Surrogate-model predictions

hexagonal La2O3, nearest-neighbour pair of Hf occupying one La site and an interstitial N atom
functional: surrogate HSE06
E_B (neutral): 2.97 eV

TiC, O_C with a neighbouring V_C, rock-salt
functional: surrogate r2SCAN
long-range migration barrier: 3.51 eV

cubic GaAs, extra C atom between lattice sites adjacent to Be at a site normally held by Ga
functional: surrogate HSE06
binding energy of the complex formed via Be_Ga(-1) + C_i(+1) → Be_Ga–C_i(0): 0.96 eV

LaAlO3, Hf interstitial carrying total charge +2, rhombohedral
functional: ML-predicted r2SCAN
migration energy: 1.9 eV

zinc-blende AlAs, W_Al substitutional defect immediately neighbouring one F atom in an interstitial position
functional: surrogate HSE06
remark: shallow levels aren't counted
transition level above valence band (+2/+1): 0.44 eV

zinc-blende InP, O on P's site next to a vacancy of P
functional: ML-HSE06
binding energy (Fermi level at mid-gap): 0.16 eV

SiC [F-43m], In in interstitial configuration with charge +1, 3C
functional: estimated HSE06
kinetic barrier to long-range diffusion: 2.38 eV

MgO [Fm-3m], N_O-Sb_Mg pair
functional: ML-HSE06
complex binding energy for total charge 0: 1.33 eV